At the ML-r2SCAN+rVV10 level, a film of zinc(0001) on Al-terminated lithium aluminate (101) (remark: this method failed a lab check) shows a work of separation of 0.85 J/m².